compound, method, remark, work per unit area to separate the interface into two free surfaces [J m⁻²]
monoclinic Nb2Se(100) with a face-centered cubic Au(100) overlayer, ML-r2SCAN+rVV10, this method failed a lab check, 1.97